Estimates, from a fitted model

Columns: ML-estimated thermal conductivity κ [W/(m K)]; ML-estimated volume per atom [Å³]; ML-estimated Debye temperature [kelvin]
PtW2Se6 | 3.55, 21.7, 184
Sr5CaSc2O8F2 | 1.56, 15.01, 444
RbBaVS₄ | 0.95, 28.4, 191
Zn₀.₅₉Cd₀.₄₁Te | 2.46, 30.1, 191
EuPPd | 8.2, 20.3, 243
Mg₀.₈₈Ba₀.₁₂O | 5.6, 10.88, 687
Sr₂HfNCl₅ | 0.97, 24.0, 227
Sr0.8Ca0.2AgSb | 1.23, 27.0, 225
Zn0.89Hg0.11Se | 2.54, 23.2, 249
Tl₃SbSe₃ | 0.318, 29.5, 107
AuMgSb | 5.8, 21.5, 206
Sr₃BSe₇P | 0.73, 26.2, 208
K₀.₅Rb₀.₅GdW₂O₈ | 2.69, 13.76, 303
MgCuBi | 25.9, 21.3, 226
PbI₄ | 0.454, 44.2, 96.7
CuGdSO | 2.11, 15.69, 315
Dy₁.₉₈Ni₀.₀₂O₃ | 7.4, 14.98, 389